Zr5BaO11 (P2_1/c); ML-r²SCAN with spin–orbit coupling; conduction-band spin-splitting coefficient α 0.0000 eV Å
Sc2MgSi2O8 (P4_2/nmc); ML-r²SCAN with spin–orbit coupling; conduction-band spin-splitting coefficient α 0.0000 eV Å
CdHgBr2 (R-3m); ML-r²SCAN with spin–orbit coupling; conduction-band spin-splitting coefficient α 0.0000 eV Å
VAgH6 (R-3); ML-r²SCAN with spin–orbit coupling; conduction-band spin-splitting coefficient α 0.0000 eV Å
Tl3In(TeO4)2 (C2/m); ML-r²SCAN with spin–orbit coupling; conduction-band spin-splitting coefficient α 0.0000 eV Å
Ag6TlMg8CsF24 (Im-3); ML-r²SCAN with spin–orbit coupling; conduction-band spin-splitting coefficient α 0.0000 eV Å
Rb2Ce(PO4)2 (P-3m1); ML-r²SCAN with spin–orbit coupling; conduction-band spin-splitting coefficient α 0.0000 eV Å
LiLa2VO6 (C2); ML-r²SCAN with spin–orbit coupling; conduction-band spin-splitting coefficient α 0.0554 eV Å